Properties predicted by machine learning for possibly hypothetical materials (not simulated directly).

[ML-r2SCAN+rVV10] cubic Mo3Si(110)/hexagonal Pd2Si(0001) (remark: this method failed a lab check): work of separation W_sep = 4.4 J m⁻²
[ML-r2SCAN+rVV10] trigonal HfTe2(0001)/cubic BaSnO3(100) (remark: this method failed a lab check): work of separation W_sep = 0.4 J m⁻²
[ML-r2SCAN+rVV10] tetragonal CrO2(100)/fcc Au(111), lattice match 2 (remark: this method failed a lab check): work of separation W_sep = 1.0 J m⁻²
[ML-r2SCAN+rVV10] orthorhombic PbZrO3(011)/tetragonal SrHCl(001) (remark: this method failed a lab check): work of separation W_sep = 0.5 J m⁻²
[ML-r2SCAN+rVV10] rutile RuO2(100)/orthorhombic SrSi6N8(010) (remark: this method failed a lab check): work of separation W_sep = 2.9 J m⁻²
[ML-r2SCAN+rVV10] Pa-3 SrN2O6(111) on P4/mmm TlAlF4(001) (remark: this method failed a lab check): work of separation W_sep = 0.2 J m⁻²
[ML-r2SCAN+rVV10] P-42m AgIn5Se8(001) on I41/amd Mo2N(001) (remark: this method failed a lab check): work of separation W_sep = 1.7 J m⁻²
[ML-r2SCAN+rVV10] tetragonal ZrH2(101)/monoclinic Te2O5(100) (remark: this method failed a lab check): work of separation W_sep = 3.6 J m⁻²
[ML-r2SCAN+rVV10] cubic Mo3Si(111)/tetragonal Ag2BaGeS4(001), lattice match 2 (remark: this method failed a lab check): work of separation W_sep = 2.5 J m⁻²
[ML-r2SCAN+rVV10] monoclinic As2Te3(201)/cubic GaSb(100) (remark: this method failed a lab check): work of separation W_sep = 0.4 J m⁻²
[ML-r2SCAN+rVV10] perovskite YScO3(100)/tetragonal SnO2(101) (remark: this method failed a lab check): work of separation W_sep = 2.6 J m⁻²
[ML-r2SCAN+rVV10] D0a TaNi3(010)/NiAs-type RhTe(10-10) (remark: this method failed a lab check): work of separation W_sep = 3.0 J m⁻²
[ML-r2SCAN+rVV10] monoclinic HfO2(10-1)/TiSi2(001) [Cmcm] (remark: this method failed a lab check): work of separation W_sep = 1.5 J m⁻²
[ML-r2SCAN+rVV10] Fm-3m Ar(100) on I4/mcm Mo5Ge3(110) (remark: this method failed a lab check): work of separation W_sep = 0.2 J m⁻²
[ML-r2SCAN+rVV10] tetragonal Ti4O5(001)/tetragonal TaP(101) (remark: this method failed a lab check): work of separation W_sep = 2.3 J m⁻²
[ML-r2SCAN+rVV10] Fm-3m Au(111) on Fm-3m LiF(100) (remark: this method failed a lab check): work of separation W_sep = 0.4 J m⁻²
[ML-r2SCAN+rVV10] trigonal Si3N4(10-10)/cubic CdSe(110) (remark: this method failed a lab check): work of separation W_sep = 1.2 J m⁻²
[ML-r2SCAN+rVV10] A15 Nb3Au(110)/β-Mo2N(101) (remark: this method failed a lab check): work of separation W_sep = 5.6 J m⁻²
[ML-r2SCAN+rVV10] hexagonal YB2(11-20)/fcc Pd(110), lattice match 4 (remark: this method failed a lab check): work of separation W_sep = 4.3 J m⁻²
[ML-r2SCAN+rVV10] orthorhombic SrBi2Ta2O9(110)/hexagonal Ru(0001) (remark: this method failed a lab check): work of separation W_sep = 1.7 J m⁻²
[ML-r2SCAN+rVV10] B2 TiTc(110)/tetragonal AlGaAs2(112) [zincblende (110)] (remark: this method failed a lab check): work of separation W_sep = 2.9 J m⁻²
[ML-r2SCAN+rVV10] rhombohedral KPrS2(0001)/trigonal CaZn2As2(10-11) (remark: this method failed a lab check): work of separation W_sep = 0.3 J m⁻²
[ML-r2SCAN+rVV10] fcc Ag(111)/tetragonal CuInS2(110) (remark: this method failed a lab check): work of separation W_sep = 1.1 J m⁻²
[ML-r2SCAN+rVV10] trigonal HfSe2(0001)/orthorhombic PbZrO3(011) (remark: this method failed a lab check): work of separation W_sep = 0.3 J m⁻²